Surrogate-model predictions

surrogate HSE06 predicts that Pd migration by the interstitial mechanism in SnO (space group P4/nmm) (tetragonal, charge +3) has a migration barrier of 0.87 eV. surrogate r2SCAN predicts that Ta hopping between interstitial positions in yttrium aluminium garnet (space group No. 230) (garnet, 2+ charge state) has a migration barrier of 1.35 eV. ML-r2SCAN gives Hf migration by the interstitial mechanism in WSe2 (space group P63/mmc) (bulk 2H, charge +2) a migration barrier of 1.8 eV. ML-predicted HSE06 predicts that migration of the Ge_Zn–Va_Zn pair in zinc(II) sulfide (space group No. 216) (zinc-blende, 2- charge state) has a migration barrier of 1.78 eV. surrogate HSE06 predicts that S hopping between interstitial positions in gallium mononitride (2+ charge state) has a migration barrier of 1.47 eV. estimated r2SCAN predicts that As hopping between interstitial positions in dicopper oxide (space group No. 224) (cuprite, 1- charge state) has a migration barrier of 0.59 eV. ML-estimated r2SCAN gives migration of the P_Zn–Va_Zn pair in zinc monoselenide (1+ charge state) a migration barrier of 2.26 eV. estimated r2SCAN predicts that Mo migration by the interstitial mechanism in GaSb (space group F-43m) (zinc-blende, charge 0) has a migration barrier of 0.83 eV. surrogate r2SCAN predicts that Sc hopping between interstitial positions in yttrium(III) fluoride (space group No. 62) (orthorhombic, 3+ charge state) has a migration barrier of 2 eV. surrogate HSE06 gives Ti hopping between interstitial positions in aluminium nitride (3+ charge state) a migration barrier of 1.97 eV. estimated r2SCAN predicts that W migration by the interstitial mechanism in ZnTe (space group F-43m) (zinc-blende, charge +3) has a migration barrier of 1.4 eV. ML-r2SCAN gives migration of the Cl_O–Va_O pair in beryllium monoxide (space group No. 186) (wurtzite, 1- charge state) a migration barrier of 5.57 eV. ML-estimated r2SCAN predicts that migration of the F_C–Va_C pair in carborundum (space group No. 216) (3C, 1+ charge state) has a migration barrier of 4.33 eV. surrogate r2SCAN predicts that Hf hopping between interstitial positions in tin(IV) oxide (space group No. 136) (rutile, 2+ charge state) has a migration barrier of 1.73 eV. ML-estimated r2SCAN predicts that La migration by the vacancy mechanism in AlAs (space group F-43m) (zinc-blende, on Al's site, paired with a vacancy of Al, charge -3) has a migration barrier of 2.32 eV. ML-predicted r2SCAN predicts that migration of the Mn_Ga–Va_Ga pair in gallium monophosphide (4- charge state) has a migration barrier of 2.07 eV. ML-r2SCAN predicts that Pd hopping between interstitial positions in zirconium oxide (space group No. 137) (tetragonal, 2+ charge state) has a migration barrier of 2.29 eV. estimated r2SCAN predicts that migration of the Sr_Si–Va_Si pair in cobalt disilicide (space group No. 225) (fluorite-type) has a migration barrier of 2.35 eV. ML-r2SCAN predicts that Pd hopping between interstitial positions in silicon(IV) oxide (space group No. 154) (α-quartz, 2+ charge state) has a migration barrier of 0.51 eV. surrogate HSE06 predicts that migration of the Ni_Ge–Va_Ge pair in germanium (1- charge state) has a migration barrier of 0.97 eV. ML-estimated HSE06 predicts that La migration by the interstitial mechanism in CdTe (space group F-43m) (zinc-blende, charge +3) has a migration barrier of 1.15 eV. estimated HSE06 gives Ca hopping between interstitial positions in zirconium(IV) silicate (space group No. 141) (zircon-type, 2+ charge state) a migration barrier of 0.27 eV. ML-predicted r2SCAN gives Hf migration by the interstitial mechanism in TiO2 (space group P42/mnm) (rutile, charge +2) a migration barrier of 1.83 eV. surrogate r2SCAN gives migration of the Sr_B–Va_B pair in boron nitride (space group No. 216) (zinc-blende, 4- charge state) a migration barrier of 3.57 eV.